ML-r2SCAN+rVV10 gives monoclinic YNbO4(22-1) grown on monoclinic CaTiSiO5(100) (remark: this method failed a lab check) a work of separation of 1.59 J/m². ML-r²SCAN gives TiV2Al2(233) in Immm, #71 a work function of 4.23 eV. ML-r2SCAN+U+rVV10 gives V7Rh3PbO25 in P21/c, #14 an estimated band gap of 0.11 eV. ML-r2SCAN+rVV10 gives zirconium tungsten oxide glass (W/(Zr+W) = 0.22) (remark: a learned potential made the glass) a density of 5.79 g/cm³. ML-r²SCAN gives Ag7AuTi2O8 in P1, #1 a formation energy of -1.24 eV per atom. ML-r²SCAN gives the AlGaAs2(001)/LaRh2 interface an interface energy of -0.16 J/m². ML-r²SCAN gives the (11-2) surface of Hg3SeS2 in C2 a surface energy of 0.23 J/m². ML-r²SCAN gives crystalline C3HfPd4 in contact with amorphous Al2O3 (remark: a learned potential made the glass; this method failed a lab check) an effective work function of 4.44 eV. ML-r²SCAN predicts that the Si(110)/MgAg interface has an interface energy of 0.89 J/m². ML-r²SCAN predicts that CaVO3F in P-62c, #190 has an electron effective mass of 6.1 electron masses. ML-r²SCAN gives amorphous As90Sc6Ti4 oxide (remark: a learned potential made the glass) a formation energy of -1.93 eV/atom. ML-r²SCAN predicts that Zr6Cu17In7 in Fm-3m has a shear modulus of 60 GPa. ML-r2SCAN+rVV10 predicts that Co(0001) in contact with Mo-ended Mo3Si(110) (A15 structure) (remark: this method failed a lab check) has a work of separation of 4.43 J/m². ML-r²SCAN predicts that ZrPt6In in P4/mmm, #123 has a plasma frequency of 3.55 eV. ML-r²SCAN predicts that Zr4TaN5(105) in Immm, #71 has an adsorption energy of COOH by r2SCAN of -2.05 eV. ML-r²SCAN predicts that Ba2Be15Hg3Pt2I48(011) in P1, #1 has a surface energy of 0.05 J/m².